| formula | space group | system | functional | remark | result |
|---|---|---|---|---|---|
| YInO3/La0.5Y0.5Al0.5Lu0.5O3 on Ba0.5Sr0.5ZrO3(001) | - | - | an ML model of a dielectric-dependent hybrid with spin–orbit coupling | this method failed a lab check | VBO (first layer relative to the second layer) -0.09 eV |
| Cu2GaAlTe4 | I-4 | - | ML-r²SCAN and r²SCAN+rVV10 | - | static dielectric constant ε_0 11.7 |
| cubic lanthanum dihydride (111)/trigonal platinum diselenide (0001) | - | - | ML-r²SCAN+rVV10 | this method failed a lab check | work per unit area to separate the interface into two free surfaces 1.39 J/m² |
| CsHf2As3 | P-3m1 | - | ML-r²SCAN | - | modulus of elasticity in shear 36.8 GPa |
| amorphous Si23As9Te68 (at.%) | - | - | ML-r²SCAN+D3 | a learned potential made the glass | formation energy E_f 0.05 eV atom⁻¹ |
| In2Ir3Si | R-3m | (10-11) face | an ML model of the study of adsorption in HSE06 (starting from r²SCAN's structures) | - | E_ads of CO (HSE06) -2.20 eV |
| Ca3MnO4 | I-42m | - | ML-r²SCAN+U | - | K_0 96 GPa |
| amorphous SnO2–Ga2O3–WO3 (72.5 mol% SnO2, 9.9 mol% Ga2O3, 17.6 mol% WO3) | - | - | ML-r²SCAN+rVV10 | a learned potential made the glass | Young modulus 110 GPa |
| CaMnSe2 | P3m1 | - | ML-HSE | - | clamped-ion dielectric permittivity ε(∞) 4.98 |
| amorphous B2O3–SiO2–Al2O3 (53.5 mol% B2O3, 42.5 mol% SiO2, 3.9 mol% Al2O3) | - | - | ML-r²SCAN | a learned potential made the glass | ε_s 3.64 |
| ErS on 4H-SiC(0001) | - | - | ML-r²SCAN with HSE06 band edges | this method failed a lab check; 4f levels left out | Schottky barrier height for electrons 1.43 eV |
| Sr4CaCr2MoO12 | R3m | - | ML-HSE | - | clamped-ion dielectric permittivity ε(∞) 5.15 |
| monolayer α-In2Se3 (octahedral In down) on Ag(110) | - | - | ML-r²SCAN+rVV10 | - | work of separation without relaxation 0.91 J/m² |
| cubic zinc gallate (110)/orthorhombic molybdenum trioxide (100) | - | - | ML-r²SCAN+rVV10 | this method failed a lab check | work per unit area to separate the interface into two free surfaces 0.37 J/m² |
| PdCu3 on O-terminated diamond(001) | - | - | ML-r²SCAN with HSE06 band edges | this method failed a lab check | Schottky barrier height for electrons 3.15 eV |
| Hf3Mo on amorphous HfSiO4 with 2 O/nm² between them | - | - | ML-r²SCAN | a learned potential made the glass; this method failed a lab check | Φ_m,eff 3.93 eV |